Machine-learning estimates, not calculations

Ag on W's site next to interstitial W in bulk 2H-WSe2 was studied in surrogate HSE06 (remark: shallow levels aren't counted), where its location of ε(+1/0) above the valence band edge equals 0.3 eV.
Interstitial vanadium adjacent to interstitial Cr in diamond cubic silicon (space group Fd-3m) was studied in surrogate HSE (remark: shallow levels aren't counted), where its E(+/0) - E_VBM equals 1.06 eV.